# Neural-network predictions for known or invented materials

At the ML-r2SCAN meta-GGA level, Fe2Al3Ag in Amm2 shows a predicted band gap of 0.00 eV.
At the ML-r²SCAN+rVV10 level, Os(0001) in contact with Ga-terminated 211 MAX-type Ti2GaC(0001) (remark: this method failed a lab check) shows a work of separation of 4.31 J/m².
At the ML-r²SCAN+rVV10 level, double-layer FeC2S2O6F6 (remark: this method failed a lab check) shows a work of separation of 0.159 J/m².
According to ML-r²SCAN+rVV10, the (001) face of MgZnSb in I-4c2 has a surface energy of 0.54 J/m2.